Estimated by a model fitted to DFT

| formula | theory | remark | result |
|---|---|---|---|
| ThO2(110) (fluorite structure)–La(001) interface | ML-predicted r2SCAN+rVV10 | this method failed a lab check: a work of adhesion's change between two substrates | separation work 1.5 J m⁻² |
| MgAg(100)/SiC2N4(100) stack | ML-predicted r2SCAN+rVV10 | this method failed a lab check: work of separation | ideal work of separation (W_sep) 1.58 J m⁻² |
| Pnnm Ti2Se(100) on Fm-3m TbN(100) | ML-predicted r2SCAN+rVV10 | this method failed a lab check: work of separation | ideal work of separation (W_sep) 2.43 J m⁻² |
| ScB2(11-20)/GeS(100) stack | ML-predicted r2SCAN+rVV10 | this method failed a lab check: work of separation | ideal work of separation (W_sep) 1.51 J m⁻² |
| PaIr3(100)/ScPt3(111) stack | ML-predicted r2SCAN+rVV10 | - | ideal work of separation (W_sep) 4.18 J m⁻² |
| Ru(0001)/K2SnCl6(111) stack | ML-predicted r2SCAN+rVV10 | this method failed a lab check: work of separation | ideal work of separation (W_sep) 0.93 J m⁻² |
| NaCl(110) (rock salt structure)–K(110) interface | ML-predicted r2SCAN+rVV10 | this method failed a lab check: a work of adhesion's change between two substrates | separation work 0.36 J m⁻² |
| Ag3Sn(001)/tetragonal YSi2(101) stack | ML-predicted r2SCAN+rVV10 | - | ideal work of separation (W_sep) 1.76 J m⁻² |